Properties predicted by machine learning for known or invented materials.

[ML-r²SCAN] As2SiO4 in Fd-3m, No. 227: shear modulus = 34.9 GPa
[ML-r²SCAN] Th3Ta4TiC8 in P-6m2, No. 187: shear modulus = 137 GPa
[ML-r²SCAN] NdZr4B2N4 in P-3m1, No. 164: shear modulus = 157 GPa
[ML-r²SCAN] NiSr3N2 in Cmcm, No. 63: shear modulus = 26.2 GPa
[ML-r²SCAN] LuPPo in Pnma: shear modulus = 37.9 GPa
[ML-r2SCAN+rVV10] Au2In2Sb in R-3m, No. 166: shear modulus = 17.9 GPa
[ML-r²SCAN] Mg2TiSe4 in Ima2, No. 46: shear modulus = 22.5 GPa
[ML-r2SCAN+rVV10] Os2HfIn in Fm-3m: shear modulus = 98 GPa